Estimated by a model fitted to DFT

Formula  Method  Remark  Work per unit area to separate the interface into two free surfaces [J/m^2]
cubic Co2MnGa(110) grown on orthorhombic P2O5(100)  ML-r2SCAN+rVV10  this method failed a lab check: work of separation  0.55